Rough figures, taken from calculations and perturbed at random.

For the (0/−) defect level above the top of the valence band for N on O's site next to a vacancy of O in α-Al2O3 (R-3c), the approximate PBE0 value is about 4.67 eV.
For the fluorine-zinc pair (F<sub>i</sub>–Zn<sub>Ga</sub>) in wurtzite GaN (P6<sub>3</sub>mc) (remark: Zn_Ga–F_i can rearrange into a lower defect; F_i can rearrange into a lower defect), approximate HSE06 gives the pairing energy ((Zn<sub>Ga</sub>-F<sub>i</sub>)<sup>2-</sup> from Zn<sub>Ga</sub><sup>-</sup> + F<sub>i</sub><sup>-</sup>, positive means attraction) as about -0.26 eV.
Density functional theory with approximate r2SCAN puts the migration barrier ΔE<sub>m</sub> in all three dimensions (upper limit) for P migration by the interstitial mechanism in SnO2 (P42/mnm, rutile, charge +3) (remark: At the lowest form or the saddle a carrier is only weakly bound, and spreads over much of the supercell) at about 2.1 eV.
The value we adopt for the approximate r2SCAN (0/−) defect level above the top of the valence band of the sulfur-nitrogen pair (S<sub>O</sub>–N<sub>O</sub>) in B4 ZnO (remark: N_O–S_O can rearrange into a lower defect) is 1.21 eV.
At the approximate r2SCAN level, the energy to transfer the dopant from the GaN interior to the interface for As substituting for N at the Al<sub>0.25</sub>Ga<sub>0.75</sub>N/GaN(0001) heterointerface (0.71×10¹⁴ atoms/cm²) is -0.02 eV.
Result for WB<sub>2</sub>/6H-SiC(0001) (remark: this method failed its lab check), approximate r2SCAN with HSE06 band edges level, p-type barrier height: about 1.7 eV.
In the approximate r2SCAN+rVV10 with HSE06 band edges description of a vertical SnS/Sb<sub>2</sub>Te<sub>3</sub> heterostructure of monolayers, the conduction band step from Sb<sub>2</sub>Te<sub>3</sub> to SnS is 1.6 eV.
The approximate r2SCAN data give the segregation energy relative to bulk germanium for interstitial chlorine at the interface of germanium grown on (001)-oriented Si<sub>0.25</sub>Ge<sub>0.75</sub> (0.79×10¹⁴ atoms/cm²) (remark: another sort of site lies lower; the alloy is an ordered stand-in) as about -0.2 eV.
Evaluating the metastable (3+/2+) defect level above the top of the valence band for the copper-sulfur pair (Cu<sub>i</sub>–S<sub>O</sub>) in monoclinic HfO<sub>2</sub> (P2<sub>1</sub>/c) (remark: a level of S_O–Cu_i may be missing) with approximate HSE06 gives about 1.40 eV.
For the vacancy-silicon pair (V<sub>Zn</sub>–Si<sub>Zn</sub>) in wurtzite ZnO (P6<sub>3</sub>mc), approximate HSE06 gives the pairing energy ((Si<sub>Zn</sub>-V<sub>Zn</sub>)<sup>0</sup> from Si<sub>Zn</sub><sup>2+</sup> + V<sub>Zn</sub><sup>2-</sup>, positive means attraction) as about 2.67 eV.
With the approximate HSE06 (Ansatz, unrelaxed) functional, the electron SBH shift for substitutional phosphorus on silicon site 1 of the film, surrounded by 2 Ge and 2 Si atoms, in sample 11 of an amorphous Ti<sub>0.50</sub>(Si,Ge)0.50 contact to Si<sub>0.5</sub>Ge<sub>0.5</sub> works out to about -0.29 eV.
For a system consisting of Pd migration by the vacancy mechanism in Rh (Fm-3m, fcc, on Rh's site, paired with a vacancy of Rh), the approximate r2SCAN activation energy of the diffusion coefficient is about 3.14 eV.
With the approximate r2SCAN+rVV10 with HSE06 band edges functional, the valence band step from ZrS<sub>2</sub> to Mo<sub>0.5</sub>W<sub>0.5</sub>Se<sub>2</sub> for a vertical ZrS<sub>2</sub>/Mo<sub>0.5</sub>W<sub>0.5</sub>Se<sub>2</sub> heterostructure of monolayers (remark: this method failed a lab check: barrier for holes) works out to 1.10 eV.
With approximate HSE06 (Ansatz, unrelaxed), the electron SBH shift for boron replacing silicon at site 2 (surrounded by 3 Co and 4 Si) in atomic plane 1 of sample 1 of an amorphous Co<sub>0.50</sub>Si<sub>0.50</sub> contact on silicon is about 0.18 eV.
The value we adopt for the approximate r2SCAN conduction band step from Ge to GaAs of the interface of GaAs grown on (110) germanium is about -0.04 eV.
In approximate r2SCAN, the activation energy of the diffusion coefficient associated with vacancy-mediated vanadium diffusion on the iridium sublattice in Ir (Fm-3m, fcc) is 4.57 eV.
